Approximate values: calculated results with some random noise added.

Going by approximate DFT (r2SCAN), the binding energy E_b (> 0 is attractive) for (V_Ga-Hᵢ)⁺ from V_Ga⁰ + Hᵢ⁺ for a vacancy of Ga next to interstitial H in wurtzite GaN (P63mc) should be 2.31 eV.
In approximate hybrid DFT (HSE06), the ε(0/-) − E_v associated with a defect pair of a titanium atom occupying a zirconium lattice site and a gallium atom occupying a zirconium lattice site (Ti_Zr–Ga_Zr) in monoclinic ZrO₂ is 0.56 eV.
For a defect pair of a silicon vacancy and a carbon atom occupying a silicon lattice site (V_Si–C_Si) in beta-Si₃N₄ (remark: some electrons of C_Si–v_Si(-6) may be the host's own; C_Si–v_Si(-6) may not be converged; C_Si–v_Si can rearrange into a lower defect), the metastable ε(5-/6-) − E_v at the approximate DFT (r2SCAN) level of theory is about 4.27 eV.
For a Σ3(111) grain boundary in Ir with H in hole 2 and H in hole 3, in a 2-fold cell, the segregation energy normalised per defect at the approximate r²SCAN (Ansatz, relaxing) level of theory is about -0.2 eV.
The entry for Cl as an interstitial at the interface of Si0.5Ge0.5 on Si(110) (1.19×10¹⁴ per cm²) (remark: the alloy is an ordered stand-in) records the approximate hybrid DFT (HSE06) interstitial site energy at the interface, referenced to the main interface site as about 0.0 eV.
The energy of the highest saddle point for an impurity jump obtained with approximate DFT (r2SCAN) for vacancy-mediated rhenium diffusion on the titanium sublattice in rock salt TiC (remark: The search reached its limit of time before it had tried every likely hop, so a lower path is likelier than usual; The C atoms round a vacancy of Ti can bond to each other in many ways, of which a search meets only some) is 4.6 eV.
According to approximate hybrid DFT (HSE06), the binding energy E_b (> 0 is attractive) for neutral pair from neutral constituents for a defect pair of platinum at a substitutional site and boron at a substitutional site (Pt_Si–B_Si) in c-Si equals about 0.71 eV.
The approximate HSE06+SOC result for the electron barrier height shift of P for Ge in plane 5 (site 3, with 2 Ge and 2 Si as neighbours) at a contact of amorphous Ti0.50(Si,Ge)0.50 on Si0.5Ge0.5, sample 22 is about -0.89 eV.
Within the approximate HSE06+SOC approximation, the electron barrier height shift for S for Si in plane 2 (site 1, with 4 Si as neighbours) at a contact of amorphous Ti0.50Si0.50 on Si, sample 14 takes the value about -0.1 eV.
As for Si on Hf's site next to interstitial F in monoclinic HfO2 (P21/c) (remark: the host may rearrange around Si_Hf–F_i(0); Si_Hf–F_i can rearrange into a lower defect), the metastable ε(+/0) − E_v with approximate DFT (r2SCAN) comes out at about -0.87 eV.
System: As on Si's site next to Si on C's site in 4H-SiC (P63mc) (remark: As_Si–Si_C can rearrange into a lower defect); functional: approximate hybrid DFT (HSE06); metastable ε(0/-) − E_v: about 3.21 eV.
For a defect pair of a phosphorus atom occupying a tellurium lattice site and a silver atom occupying a cadmium lattice site (P_Te–Ag_Cd) in zinc blende CdTe, the E_c − ε(-/2-) expected from approximate hybrid DFT (HSE06) is 0.99 eV.
Modelling Tl in Ru at 450 K with approximate DFT (r2SCAN), one finds that the E_seg at the most stable site is -1.5 eV.
For the vacancy–solute binding energy (positive values indicate attraction) for vacancy-mediated tungsten diffusion on the aluminum sublattice in fcc Al, the approximate DFT (r2SCAN) value is about 0.2 eV.
The binding energy E_b (> 0 is attractive) for (F_O-V_Ti)⁺ from F_O⁺ + V_Ti⁰ that approximate hybrid DFT (HSE06) assigns to a defect pair of a titanium vacancy and a fluorine atom occupying an oxygen lattice site (V_Ti–F_O) in tetragonal SrTiO₃ (remark: sensitive to the host's soft mode; the perfect host can distort, which the reference lacks; the host may rearrange around F_O–v_Ti(+1); F_O–v_Ti can rearrange into a lower defect; the host may rearrange around v_Ti(0); v_Ti can rearrange into a lower defect) is about 0.23 eV.
If approximate DFT (r2SCAN) is used for Cu migration by the vacancy mechanism in W (Im-3m, bcc, on W's site, paired with a vacancy of W), the resulting energy required to form a vacancy is 3.74 eV.
The approximate DFT (r2SCAN) prediction for the binding energy E_b (> 0 is attractive) for (Be_Ga-F_O)⁰ from Be_Ga⁻ + F_O⁺ of a defect pair of a fluorine atom occupying an oxygen lattice site and a beryllium atom occupying a gallium lattice site (F_O–Be_Ga) in β-Ga₂O₃ (C2/m, monoclinic) is about 1.19 eV.
With the approximate DFT (r2SCAN) functional, the segregation energy relative to bulk germanium for Cl as an interstitial at the interface of GaAs on Ge(110) (1.46×10¹⁴ per cm²) works out to -0.37 eV.
